Surrogate-model predictions for known or invented materials:

Calculations on a (0001) slab of Ba<sub>2</sub>SrC<sub>6</sub>O<sub>6</sub>N<sub>6</sub> (R-3) (from the bulk band edges) with ML-HSE06 yield an ionization potential (IP) of 6.42 eV.
Calculations on an aluminum-on-zinc substitution (Al<sub>Zn</sub>) in BaZn<sub>2</sub>O<sub>3</sub> (Immm) with ML-r2SCAN with HSE06 band edges (remark: further charges may be stable) yield a (+/0) donor level above the valence band of 3.15 eV.
Calculations on Mg on Al's site in K3Al2As3 (P21/m) with ML-DD-RSH-CAM (remark: further charges may be stable) yield a (0/-) acceptor level above the valence band of 0.39 eV.
With ML-r²SCAN, we obtain for Co<sub>3</sub>Zn(O<sub>2</sub>)<sub>4</sub> (C2/c) (temperature: 300) an average lattice thermal conductivity κ<sub>L</sub> at room temperature without isotope scattering (Boltzmann transport equation, r2SCAN) of 21.6 W/mK.
Calculations on glassy Al<sub>0.81</sub>Si<sub>0.13</sub>Pb<sub>0.06</sub>O<sub>1.535</sub> with ML-r²SCAN (remark: a learned potential made the glass) yield a static dielectric constant of 8.5.
With ML-r²SCAN, we obtain for Ge (100) with an YTe overlayer an interfacial energy σ of 0.10 J m⁻².
With ML-r²SCAN, we obtain for a neutral O vacancy in Y3AlO6 (R-3) (O-rich) an E<sub>form</sub> of 6.97 eV.
With ML-r2SCAN with HSE06 band edges, we obtain for an aluminum-on-niobium substitution (Al<sub>Nb</sub>) in CaNbVO<sub>6</sub> (P-31c) (Δμ at the growth limit of lowest defect ΔH<sub>f</sub>) (remark: further charges may be stable) a formation energy (E<sub>F</sub> = E<sub>g</sub>/2) of 1.12 eV.
Calculations on BaAgF<sub>6</sub> (Pnna) with ML-HSE06 yield an optical permittivity ε<sub>opt</sub> of 3.22.
With ML-r²SCAN, we obtain for the a-Al<sub>2</sub>O<sub>3</sub>/largely disordered Ca<sub>3</sub>Ir interface (remark: a learned potential made the glass; this method failed a lab check) an EWF of 3.18 eV.
With ML-r²SCAN, we obtain for amorphous Mg51As25Ti24 oxide (remark: a learned potential made the glass) an estimated bandgap with tail states of 3.31 eV.
Calculations on Mg3In2RhAu2 (Pnma) with ML-r²SCAN yield an estimated electronic band gap of 0.00 eV.
Calculations on a (10-12) slab of Lu<sub>3</sub>Bi<sub>2</sub>Se (P-3m1) with ML-r²SCAN yield a meta-GGA (r2SCAN) adsorption energy for *H of -0.21 eV.
Calculations on V<sub>2</sub>TaSi (Cm) with ML-r2SCAN+rVV10 yield an estimated electronic band gap of 0.00 eV.
Calculations on PbBi<sub>8</sub>Ge<sub>5</sub>O<sub>24</sub> (I-4) with ML-r²SCAN yield an optical permittivity ε<sub>opt</sub> of 5.04.
Calculations on K<sub>2</sub>Tl<sub>2</sub>PbCl<sub>6</sub> (C2/m) with ML-r²SCAN yield an electronic contribution to the dielectric constant from r2SCAN of 3.20.
Calculations on Gd2MgNiO6 (P21/c) with ML-r²SCAN yield a formation energy from the elements of -2.80 eV atom⁻¹.
With ML-r2SCAN0, we obtain for Y<sub>3</sub>In<sub>3</sub>WO<sub>12</sub> (C2/c) an ε(0) of 27.5.
Calculations on a nitrogen vacancy (V<sub>N</sub>) in Sr<sub>3</sub>Ca<sub>2</sub>Si<sub>2</sub>N<sub>6</sub> (C2/c) (Δμ at the growth limit of lowest defect ΔH<sub>f</sub>) with ML-r2SCAN with HSE06 band edges (remark: further charges may be stable) yield a formation energy (E<sub>F</sub> = E<sub>g</sub>/2) of 0.71 eV.
Calculations on a (201) slab of Ba<sub>8</sub>Al<sub>3</sub>Sb<sub>21</sub>Pd<sub>8</sub> (Pmma) with ML-r²SCAN yield a WF of 3.93 eV.
Calculations on the (100) surface of Ta6C5 (Cmmm) with ML-r²SCAN yield a WF of 3.63 eV.
Calculations on amorphous Al2Be2S5 on monolayer MoS2 with ML-r2SCAN with hybrid band edges (remark: a learned potential made the glass; this method failed a lab check) yield a conduction band offset (CBO, barrier for electrons) of 1.90 eV.
With ML-r2SCAN with hybrid band edges, we obtain for the GaN–a-Mg<sub>0.6</sub>Lu<sub>0.4</sub>O<sub>1.2</sub> interface (remark: a learned potential made the glass; this method failed a lab check) a conduction band offset (CBO, barrier for electrons) of 1.09 eV.
With ML-r2SCAN+rVV10, we obtain for glassy Ge<sub>36</sub>Pb<sub>38</sub>Se<sub>26</sub> (remark: a learned potential made the glass) an E-modulus of 32.4 GPa.